Values estimated by a neural network for known or invented materials (not first-principles results).

[ML-r²SCAN with hybrid band edges] a-Y0.6Al0.4O1.5 gate dielectric on WSe2 monolayer (remark: a learned potential made the glass; this method failed a lab check): electron injection barrier = 2.44 eV
[ML-r2SCAN meta-GGA] Sr5Nb4O15 (space group P-3m1): formation energy from the elements = -3.21 eV/atom
[ML-r²SCAN+rVV10] Ba3PbCl8 (space group Pm): formation energy from the elements = -2.61 eV/atom
[ML-r²SCAN+U] Na2Al4O7 (space group P-3), neutral missing oxygen atom (v_O), O-rich chemical potentials: energy of formation = 6.84 eV
[ML-HSE06 on a learned potential's paths] Sr2SeSO8 (space group I41/a), Sr migration by the interstitial mechanism, charge: 2, path: the easiest: activation energy for migration = 0.72 eV
[ML-r2SCAN meta-GGA] Nb6Zn5In (space group Immm): formation energy from the elements = -0.09 eV/atom
[ML-r2SCAN meta-GGA] LaHfNbO5 (space group Pbam), T/K = 300: lattice thermal conductivity κl in the absence of isotopic disorder = 5.2 W/(m K)
[ML-r2SCAN meta-GGA] SrMgSb2O7 (space group P2_1/c), T/K = 300: lattice thermal conductivity κl in the absence of isotopic disorder = 5.1 W/(m K)